| Compound | Symmetry | Functional | Remark | Estimated onset above band gap [eV] |
|---|---|---|---|---|
| RbPbTiF6 | C2/c, no. 15 | ML-r2SCAN+U+rVV10 shifted to the HSE06 gap | - | 1.91 |
| C8H6Te4 | P21/c, no. 14 | ML-r2SCAN+rVV10 shifted to the HSE06 gap | - | 0.11 |
| C15H13IF2OS | P-1, no. 2 | ML-r2SCAN+rVV10 shifted to the HSE06 gap | - | 0.06 |
| RbAgS | Cmcm | ML-r2SCAN+rVV10 shifted to the HSE06 gap | - | 0.45 |
| La2MoN4 | P21/m, no. 11 | ML-r2SCAN shifted to the HSE06 gap | - | 0.26 |
| CuIrS2 | P21/m, no. 11 | ML-r2SCAN shifted to the HSE06 gap | - | 0.29 |
| Ra3SrSi2O8 | P-3m1 | ML-r2SCAN shifted to the HSE06 gap | - | 0.40 |
| C6F4S2O4 | P21/c | ML-r2SCAN+rVV10 shifted to the HSE06 gap | - | 0.06 |
| Gd(NO3)(OH)2 | P21 | ML-r2SCAN+rVV10 shifted to the HSE06 gap | - | 0.07 |
| Hg2PuF8 | C2, no. 5 | ML-r2SCAN shifted to the HSE06 gap | - | 0.18 |
| Tl5In2Rh3Se15 | Cmmm, no. 65 | ML-r2SCAN+rVV10 shifted to the HSE06 gap | - | 0.41 |
| Ba3Nd2SeO9 | P-3c1, no. 165 | ML-r2SCAN shifted to the HSE06 gap + SOC | 4f levels left out | 0.45 |
| K3CaNi2F9 | P-3m1, no. 164 | ML-r2SCAN+U shifted to the HSE06 gap | - | 0.13 |
| RbCrW2O8 | P-3m1, no. 164 | ML-r2SCAN+U shifted to the HSE06 gap | - | 0.19 |
| DyScS3 | Pnma, no. 62 | ML-r2SCAN shifted to the HSE06 gap | 4f levels left out | 0.37 |
| Sr2CrSnO6 | P4/mmm, no. 123 | ML-r2SCAN+U shifted to the HSE06 gap | - | 0.31 |
| Sr5La2P8Se14 | Pm | ML-r2SCAN+rVV10 shifted to the HSE06 gap | - | 0.39 |
| BePt3(SO4)6 | R3, no. 146 | ML-r2SCAN shifted to the HSE06 gap | - | 0.01 |
| C16H12Cl6Te2 | P21/c, no. 14 | ML-r2SCAN+rVV10 shifted to the HSE06 gap | - | 0.08 |
| C6H4F2CuN2S | P21/m, no. 11 | ML-r2SCAN+rVV10 shifted to the HSE06 gap | - | 0.07 |
| Mg4Zn3F14 | P-62m, no. 189 | ML-r2SCAN shifted to the HSE06 gap | - | 0.61 |
| Fe3CrSb2(AsO4)6 | R3, no. 146 | ML-r2SCAN+U shifted to the HSE06 gap | - | 0.06 |
| La2H4PtN2Cl6 | P-4m2, no. 115 | ML-r2SCAN shifted to the HSE06 gap | - | 0.43 |
| LaAsSe3 | Pna21, no. 33 | ML-r2SCAN shifted to the HSE06 gap | - | 0.20 |
| Ag3CuCl4 | Pmn21, no. 31 | ML-r2SCAN+rVV10 shifted to the HSE06 gap | - | 0.12 |
| Cd2Ni2PdPtO8 | C2/c | ML-r2SCAN shifted to the HSE06 gap | - | 0.38 |
| Na2MnF6 | P63mc, no. 186 | ML-r2SCAN+U shifted to the HSE06 gap | - | 0.12 |
| CaTh4(AsO4)6 | C2, no. 5 | ML-r2SCAN shifted to the HSE06 gap | - | 0.37 |
| MgCd4S5 | Ima2, no. 46 | ML-r2SCAN+rVV10 shifted to the HSE06 gap | - | 0.04 |
| Ba2Zn(BO3)2 | Pna21, no. 33 | ML-r2SCAN shifted to the HSE06 gap | - | 0.55 |
| Ba6HfO8 | Fm-3m, no. 225 | ML-r2SCAN shifted to the HSE06 gap | - | 0.25 |
| HfZr3SnF18 | P1, no. 1 | ML-r2SCAN shifted to the HSE06 gap | - | 0.06 |